# Properties predicted by machine learning for known or invented materials (not simulated directly)

AlSb0.6875As0.3125/Cd0.0625Zn0.9375Te, pseudomorphic on GaSb(001) | ML-HSE06+SOC (remark: this method failed a lab check) | band offset CBM(second layer) − CBM(first layer) 0.23 eV
Cd0.5Hg0.5Se/In0.1875Al0.8125As0.375Sb0.625, pseudomorphic on GaSb(110) | ML-HSE06+SOC (remark: this method failed a lab check) | band offset CBM(second layer) − CBM(first layer) 1.52 eV
Mg0.0625Zn0.9375O/AlN on InN(10−10) | ML-HSE06+SOC (remark: this method failed a lab check) | band offset CBM(second layer) − CBM(first layer) 1.19 eV
Ge/Ge0.15625Si0.84375, pseudomorphic on GaAs(001) | ML-HSE06+SOC (remark: this method failed a lab check) | band offset CBM(second layer) − CBM(first layer) -0.59 eV
In0.125Al0.6875Ga0.1875P/GaAs on In0.25Ga0.75P(001) | ML-HSE06+SOC (remark: this method failed a lab check) | band offset CBM(second layer) − CBM(first layer) 0.22 eV
Ge0.5Si0.5/Ge0.625Si0.375, pseudomorphic on Si(001) | ML-HSE06+SOC (remark: this method failed a lab check) | band offset CBM(second layer) − CBM(first layer) 0.05 eV
In0.5Al0.3125Ga0.1875As/AlAs0.5Sb0.5 on In0.3125Al0.6875P(001) | ML-HSE06+SOC (remark: this method failed a lab check) | band offset CBM(second layer) − CBM(first layer) 0.03 eV
InSb0.125As0.875/Al0.1875Ga0.8125As0.0625Sb0.9375, pseudomorphic on GaSb(110) | ML-HSE06+SOC (remark: this method failed a lab check) | band offset CBM(second layer) − CBM(first layer) 0.95 eV